Within ML-r2SCAN+rVV10, amorphous Sc69Na31 oxynitride with 60% N (remark: a learned potential made the glass) is found to have a Young's modulus E of 98 GPa. Within ML-r2SCAN+rVV10, amorphous BiSe (atomic ratio Bi:Se = 6:94) (remark: a learned potential made the glass) is found to have a Young's modulus E of 13 GPa. amorphous GaGeSiTe (atomic ratio Ga:Ge:Si:Te = 26:15:18:41) was studied in ML-r2SCAN+rVV10 (remark: a learned potential made the glass), where its Young's modulus E equals 43 GPa. Within ML-DFT-r2SCAN, CoScB glass (atomic ratio Co:Sc:B = 76:5:19) (remark: a learned potential made the glass; the modulus is about 15% above a fully relaxed glass's) is found to have a Young's modulus E of 166 GPa. amorphous Sn19.7Si10.8Ga3.4O66.1 was studied in ML-r2SCAN+rVV10 (remark: a learned potential made the glass), where its Young's modulus E equals 95 GPa. amorphous Hf97Zn3 oxynitride with 32% N was studied in ML-r2SCAN+rVV10 (remark: a learned potential made the glass), where its Young's modulus E equals 162 GPa. amorphous GeAsTeSe (atomic ratio Ge:As:Te:Se = 35:22:16:27) was studied in ML-r2SCAN+rVV10 (remark: a learned potential made the glass), where its Young's modulus E equals 27 GPa. Within ML-r2SCAN+rVV10, a-SiO$_2$-B$_2$O$_3$-Y$_2$O$_3$-ZrO$_2$ (molar ratio 67.9:12.1:9.1:10.9) (remark: a learned potential made the glass) is found to have a Young's modulus E of 66 GPa. amorphous AsSbTe (atomic ratio As:Sb:Te = 36:16:48) was studied in ML-r2SCAN+rVV10 (remark: a learned potential made the glass), where its Young's modulus E equals 21 GPa. Within ML-r2SCAN+rVV10, amorphous NiSiBH (atomic ratio Ni:Si:B:H = 14:19:27:40, 2.586 g/cc) (remark: a learned potential made the glass) is found to have a Young's modulus E of 198 GPa. amorphous TiSe (atomic ratio Ti:Se = 28:72) was studied in ML-r2SCAN+rVV10 (remark: a learned potential made the glass), where its Young's modulus E equals 30 GPa. Within ML-r2SCAN+rVV10, amorphous Zn20.6Nb9Ta7.9O62.6 (remark: a learned potential made the glass) is found to have a Young's modulus E of 86 GPa. Within ML-r2SCAN+rVV10, amorphous In16.4Ta15.1Sn2O66.4 (remark: a learned potential made the glass) is found to have a Young's modulus E of 104 GPa. Within ML-r2SCAN+rVV10, amorphous Ta64Nb18Bi18 oxide (remark: a learned potential made the glass) is found to have a Young's modulus E of 78 GPa. Within ML-r2SCAN+rVV10, amorphous Hf19.4Ta11.9O68.7 (remark: a learned potential made the glass) is found to have a Young's modulus E of 128 GPa. Within ML-r2SCAN+rVV10, amorphous Hf28.4Nb4.2O67.4 (remark: a learned potential made the glass) is found to have a Young's modulus E of 142 GPa. amorphous Zn22.3Sn16.1Al2.9O58.8 was studied in ML-r2SCAN+rVV10 (remark: a learned potential made the glass), where its Young's modulus E equals 115 GPa. Within ML-r2SCAN+rVV10, amorphous In54Nb38Zn8 oxide (remark: a learned potential made the glass) is found to have a Young's modulus E of 94 GPa. amorphous NiCuWSi (atomic ratio Ni:Cu:W:Si = 38:7:5:50) was studied in ML-DFT-r2SCAN (remark: a learned potential made the glass; the modulus is about 15% above a fully relaxed glass's), where its Young's modulus E equals 148 GPa. Within ML-DFT-r2SCAN, FeHfB glass (atomic ratio Fe:Hf:B = 53:13:34) (remark: a learned potential made the glass; the modulus is about 15% above a fully relaxed glass's) is found to have a Young's modulus E of 191 GPa. Within ML-r2SCAN+rVV10, amorphous Zr38Sn29In24Ga9 oxide (remark: a learned potential made the glass) is found to have a Young's modulus E of 124 GPa. amorphous Al–Si–Ba–O–N (32 at.% Al, 8.8 at.% Si, 3.1 at.% Ba, 31.5 at.% O and 24.7 at.% N) was studied in ML-r2SCAN+rVV10 (remark: a learned potential made the glass), where its Young's modulus E equals 161 GPa. Within ML-r2SCAN+rVV10, amorphous Al32.8Ga7.2O60 (remark: a learned potential made the glass) is found to have a Young's modulus E of 155 GPa. Within ML-r2SCAN+rVV10, amorphous Mo40Sn38Ta22 oxide (remark: a learned potential made the glass) is found to have a Young's modulus E of 72 GPa.